Machine-learning estimates, not calculations

ML-estimated HSE06 gives a nearest-neighbor pair of substitutional Zr on the Ti sublattice and a Ta atom occupying a Ti site in rutile TiO2 in P42/mnm a binding energy (attraction positive) for Ta_Ti(0) + Zr_Ti(0) → Ta_Ti–Zr_Ti(0) of -0.02 eV. ML-estimated HSE06 gives a nearest-neighbor pair of Sr replacing a Hf atom and Se substituting for O in monoclinic HfO2 a binding energy associated with Se_O(0) + Sr_Hf(-2) → Se_O–Sr_Hf(-2) of 0.48 eV.